Machine-learning estimates, not calculations

We ran ML-predicted HSE06 on a complex of W on the Hf site and W in place of one Hf atom in monoclinic HfO2 and found that its binding energy for E_F pinned at the conduction band's bottom is -0.29 eV.